Pd(001) on MoSi2(110) (molybdenum disilicide structure) by ML-r2SCAN+rVV10 (remark: this method failed a lab check) => work of interfacial separation per unit area 4.46 J/m²